Rough figures, taken from calculations and perturbed at random

monoclinic hafnium oxide, S_O-In_Hf pair
functional: approximate HSE06
remark: In_Hf–S_O(+5) can rearrange into a lower defect; In_Hf–S_O(+5) may not be converged; a level of In_Hf–S_O may be missing
transition level above valence band (+5/+3): 0.47 eV

W (space group Im-3m), Cr migration by the vacancy mechanism, bcc, on W's site, paired with a vacancy of W
functional: approximate r2SCAN
remark: The final single points moved r2SCAN's barrier by +0.25 eV, so it depends on the k-points, or on which electronic state a run finds
migration barrier (in all three dimensions): 2.23 eV

monoclinic gallium oxide, N_O-Fe_Ga pair
functional: approximate HSE06
transition level above valence band (0/-1): 2.35 eV

SrTiO₃ (strontium titanate) (space group I4/mcm), Taᵢ migration, tetragonal, 5+ charge state
functional: approximate HSE06
migration barrier (in all three dimensions): 3.42 eV

zircon-type hafnium silicate, La_Hf-F_O pair
functional: approximate HSE06
remark: the host may rearrange around F_O–La_Hf(-2); the host may rearrange around F_O(-1)
binding energy (positive if they attract) (F_O(-1) + La_Hf(-1) → F_O–La_Hf(-2)): 0.29 eV

4H-silicon carbide, S_C-P_Si pair
functional: approximate HSE06
binding energy (positive if they attract) (Fermi level at mid-gap): -1.09 eV

alpha-quartz silica, Hf_Si-Al_Si pair
functional: approximate HSE06
binding energy (positive if they attract) (Al_Si(0) + Hf_Si(0) → Al_Si–Hf_Si(0)): 0.3 eV

c-indium oxide, Hᵢ-V_O pair
functional: approximate HSE06
remark: the atom fills the vacancy
binding energy (positive if they attract) (between neutral defects): 0.28 eV

Si (silicon), Hᵢ-Ag_Si pair
functional: approximate HSE06
binding energy (positive if they attract) (Fermi level at the valence band's top): 0.86 eV

HfZrO4 (space group Pc), Al on Zr's site next to C on O's site, an ordered alloy
functional: approximate HSE06
binding energy (positive if they attract) (Al_Zr(-1) + C_O(-2) → Al_Zr–C_O(-3)): -0.36 eV

monoclinic zirconia (space group P2₁/c), Ca_Zr-C_O pair
functional: approximate HSE06
binding energy (positive if they attract) (C_O(0) + Ca_Zr(-2) → C_O–Ca_Zr(-2)): 0.14 eV

Si3N4 (space group P63/m), Br migration by the interstitial mechanism, β-phase, charge +1
functional: approximate HSE06
migration barrier (along [0 0 1]): 0.64 eV

AlN (aluminum nitride), Nᵢ-Y_Al pair
functional: approximate HSE06
transition level above valence band (+2/+1): 1.23 eV

Ge (germanium), Si_Ge-Si_Ge pair
functional: approximate HSE06
binding energy (positive if they attract) (Fermi level at the conduction band's bottom): -0.26 eV

cubic yttrium oxide (space group Ia3̄), Hᵢ-Ge_Y pair
functional: approximate HSE06
binding energy (positive if they attract) (Ge_Y(-1) + H_i(-1) → Ge_Y–H_i(-2)): 0.16 eV

theta-alumina, Hᵢ-N_O pair
functional: approximate HSE06
transition level above valence band (+2/0): 0.77 eV